Estimates, from a fitted model

Columns: ML-estimated formation enthalpy [eV atom⁻¹]; ML-estimated mean atomic volume [Å³]; ML-estimated Vickers hardness [GPa]; ML-estimated thermal conductivity [W/m·K]
GeSiO4: -2.56, 12.8, 9.5, 8.1
I2 O9 Rb2 Sc2: -1.98, 17.1, 3.23, 1.18
Mo1 Na2 O6 S1: -1.92, 14.1, 2.30, 1.80
Zn-Ir compound ZnIr: -0.23, 13.8, 3.20, 89
Rb2PtBr6: -1.19, 32, 0.85, 0.65
B3.9687Sn0.2533C: -0.06, 8.5, 24.6, 41.1
Co2F12OZn4: -2.42, 11.4, 4.14, 2.43
Zr-Sn compound ZrSn: -0.69, 22, 5.1, 13.5
ZrPd2: -0.77, 16.8, 3.25, 17.7
Ba2LaSc2BrO6: -3.52, 17.3, 5.6, 1.82
Li2Si (lithium silicide): -0.25, 15.7, 3.38, 10.3
Zr-Cd compound ZrCd2: -0.22, 21, 3.04, 20.7
Nb6Si5 (niobium silicide): -0.69, 15.5, 13.9, 17.8
BaGe4 (barium germanide) [I4/mmm]: -0.35, 24, 2.43, 7.7
VCuH3S5: -0.45, 16.9, 1.80, 1.98
RbRhF4 (rubidium rhodium fluoride): -2.28, 15.2, 3.44, 1.95
F17 I1 Sb2: -1.98, 14.9, 1.45, 1.22
B1 Cl1 O1: -1.89, 18.7, 2.73, 5.2
Ba5Bi3: -1.05, 44, 1.16, 0.88
Mn0.7Ba0.3As0.968 (manganese barium arsenide): -0.68, 23, 3.33, 2.02
Ag3 O3 Sb1: -0.70, 15.6, 2.25, 0.67
BrH4Ga(AsO4)2: -1.36, 12.6, 2.34, 1.87
Ba5Ti2P6 (barium titanium phosphide): -1.22, 30, 3.72, 1.31
TbNbS4 (terbium niobium sulfide): -1.57, 21, 2.93, 1.66